Approximate values from a learned model for materials that may not exist (not simulated directly):

With ML-r²SCAN, we obtain for amorphous Ga95Ta5 oxide (remark: a learned potential made the glass) an estimated gap with tail states of 3.2 eV.
Calculations on a-Si0.72Mg0.28O1.19N0.35 with ML-r2SCAN+rVV10 (remark: a learned potential made the glass) yield a Young's modulus of 113 GPa.
Calculations on the Ga(010)/monolayer α-In2Se3 (octahedral In down) contact with ML-r2SCAN+rVV10 yield a unrelaxed work of separation of 1.8 J/m².
With ML-HSE06, we obtain for Sb2O9W2 (No. 92) a static permittivity of 26.